## CaTi(AsO4)2 (101) surface (#12)
ML-DFT-r2SCAN results
ionisation energy: 7.62 eV

## Ga4GeS4 (Pa-3), Ge and Ga on each other's sites, charge: 0
ML-DFT-r2SCAN results
site-exchange energy for two neighboring atoms: 1.28 eV

## VIr3 on AlGaAs2(001)
ML-DFT-r2SCAN results
interfacial energy γ: 1.09 J/m^2

## K0.5Ag0.5NbO3/BaGeO3 on PbZr0.25Ti0.75O3(001)
an ML model of a dielectric-dependent hybrid+SOC results
remark: this method failed a lab check
ΔEv (K0.5Ag0.5NbO3 relative to BaGeO3): 0.20 eV

## hexagonal Tc(10-11) on top of monoclinic Cu2GeS3(010)
ML-r2SCAN+rVV10 results
remark: this method failed a lab check
W_sep: 3.10 J/m^2

## Pt3AuAgBi2S (#47)
ML-DFT-r2SCAN results
modulus of elasticity in shear: 23.9 GPa

## interface of AlSb with InSb0.125As0.875 grown on InP(001)
ML-HSE06+SOC results
remark: this method failed a lab check
ΔEv (AlSb relative to InAs0.875Sb0.125): 0.13 eV

## 1L-InSe contacted by IrTe2
ML-r2SCAN+rVV10 with HSE06 band edges results
remark: this method failed a lab check
electron Schottky barrier: 0.84 eV

## Ta61Al23P16 amorphous alloy
ML-DFT-r2SCAN results
remark: a learned potential made the glass
material density: 12.11 g/cc

## Hf2BP (Cmcm), neutral B vacancy, B-rich
ML-DFT-r2SCAN results
formation energy: 2.61 eV

## SmMn2Ge2 (I4/mmm), (103) surface
ML-DFT-r2SCAN results
surface energy per unit area: 1.06 J/m^2

## La8Cu7O19 (#15)
ML-DD-r2SCANH results
estimated energy gap: 2.41 eV

## Pd3B/diamond(110) interface
ML-r2SCAN with HSE06 band edges results
remark: this method failed a lab check
electron Schottky barrier: 4.18 eV

## YSbO4 (#14)
ML-DFT-r2SCAN results
effective mass of electrons: 0.49 mₑ

## Pd(001)/zinc blende-type BN(110)
ML-r2SCAN+rVV10 with HSE06 band edges results
electron Schottky barrier: 3.19 eV

## amorphous La62Hf38 oxide
ML-DFT-r2SCAN results
remark: a learned potential made the glass
static dielectric constant: 23.4